These calculated values have been blurred a little, so none is exact.

Next is S on Ge's site next to Si on Ge's site in diamond-cubic Ge (Fd-3m) (remark: at or just beyond a band edge in HSE06), where approximate HSE06 hybrid DFT puts the transition level above valence band (0/-1) at 1.0 eV.
The approximate r2SCAN meta-GGA number for the free energy of segregation to grain boundaries of Rh with Ni in solid solution (450 K) is about -0.16 eV.
Applied to monolayer LaOBr stacked on monolayer WSi2N4, approximate r2SCAN+rVV10 with HSE06 band edges gives the electron barrier from the lower sheet into the upper as about 0.19 eV.
For Ge/GaAs0.9375Sb0.0625 on Ge(110) (remark: this method failed a lab check: barrier for electrons), the approximate HSE06 + spin-orbit coupling electron barrier from the first layer into the second is 0.15 eV.
Within approximate HSE06 hybrid DFT, the segregation energy (from the interior of In0.25Ga0.75As) for aluminum substituted for gallium or indium at the interface between In0.25Ga0.75As and the GaAs(001) substrate (incorporated dose: 1.56x10^14 at/cm2) comes to 0.0 eV.
